Surrogate-model predictions for known or invented materials (not calculations)

amorphous Co$_{34}$Ni$_{33}$Te$_{12}$W$_{21}$ by ML-r2SCAN meta-GGA (remark: a learned potential made the glass) -> energy of formation from the elements 0.17 eV/atom
K$_{12}$Ti$_{12}$TeS$_{29}$ (space group P$\bar{3}$m1, No. 164), Sb atom occupying a Te lattice site, at the chemical potential limit most favorable to the defect by ML-r²SCAN with HSE06 band edges (remark: further charges may be stable) -> defect formation energy E^f for a mid-gap Fermi level 0.40 eV
BaLa$_{14}$Y$_{3}$PN$_{17}$ (space group R$\bar{3}$m, No. 166) by ML-r2SCAN meta-GGA -> estimated band gap 0.00 eV
Eu4In2C (space group I41/amd), neutral C vacancy, C-rich by ML-r2SCAN meta-GGA -> formation energy 0.37 eV